A Be_Al center in YAB (R32, rhombohedral) was studied in ML-r²SCAN with HSE06 band edges (remark: further charges may be stable), where its transition level above valence band (0/-1) equals 1.9 eV.
A C_O center in BaBiSbO₆ (P3̄1c, trigonal) was studied in ML-r²SCAN with HSE06 band edges (remark: further charges may be stable), where its transition level above valence band (0/-1) equals 3.0 eV.
Within ML-HSE06, a N_Se center in K₃NbSe₄ (Pnma, orthorhombic) (remark: further charges may be stable) is found to have a transition level above valence band (0/-1) of 0.9 eV.
Se vacancy in Sc2SnSe4 (Pnma) was studied in ML-r²SCAN with HSE06 band edges (remark: further charges may be stable), where its transition level above valence band (0/-1) equals 1.3 eV.
A N_O center in magnesium metaborate (Fd3̄m, cubic) was studied in ML-HSE06 (remark: further charges may be stable), where its transition level above valence band (0/-1) equals 3.0 eV.
Within ML-HSE06, Ge vacancy in Cs5Na2Cu3Ge5Te15 (C2221) (remark: further charges may be stable) is found to have a transition level above valence band (0/-1) of 1.0 eV.
Within ML-HSE06, a Nb_Au center in Sr₂AuNbO₆ (P2₁/c, monoclinic) (remark: further charges may be stable) is found to have a transition level above valence band (0/-1) of 2.7 eV.
Within ML-HSE06, a Ca_Al center in ordered Ga₀.₅Al₀.₅F₃ (R3̄, rhombohedral) (remark: further charges may be stable) is found to have a transition level above valence band (0/-1) of 1.6 eV.
Within ML-r²SCAN with HSE06 band edges, Tm on the Cu site in copper niobium sulfide (Cu$_3$NbS$_4$) (P-43m, no. 215) (remark: further charges may be stable; 4f levels left out) is found to have a transition level above valence band (0/-1) of 2.4 eV.
S on In's site in In5P3S3 (Pmm2) was studied in ML-r²SCAN with HSE06 band edges (remark: further charges may be stable), where its transition level above valence band (0/-1) equals 0.8 eV.
Within ML-r²SCAN with HSE06 band edges, an Al_Ti center in titanium orthosilicate (F4̄3m, cubic) (remark: further charges may be stable) is found to have a transition level above valence band (0/-1) of 2.1 eV.
Within ML-DD-RSH-CAM, a V_P center in ordered Ga₀.₇₅Al₀.₂₅P (P4̄3m, cubic) (remark: further charges may be stable) is found to have a transition level above valence band (0/-1) of 1.5 eV.